## Al30N25Na2O10Rb3 in P-4m2, tetragonal
ML-DFT (r2SCAN) results
vibrational free energy (600 K): 7 meV/atom